Estimated by a model fitted to DFT

## HfZrO4 (Pc), Mg_Zr-Si_Zr pair, an ordered alloy
ML-predicted HSE06 results
fixed-charge binding energy for Mg_Zr(0) + Si_Zr(0) → Mg_Zr–Si_Zr(0): 1.41 eV

## diamond cubic Si, scandium substituting for silicon next to an oxygen atom at an interstitial site
ML-HSE06 results
stabilization energy of the pair in Sc_Si(+1) + O_i(0) → Sc_Si–O_i(+1): 1.17 eV

## α-Al2O3, Li occupying one Al site next to substitutional C on the O site
ML-HSE06 results
equilibrium binding energy at mid-gap: -0.1 eV

## wurtzite GaN, Hf_Ga-Zn_Ga pair
ML-predicted HSE06 results
binding energy with the Fermi level at the valence band's top: 0.23 eV

## 3C-SiC, vacant C site adjacent to substitutional Au on the C site
surrogate HSE06 results
defect-pair binding energy for Au_C(0) + v_C(+2) → Au_C–v_C(+2): 1.9 eV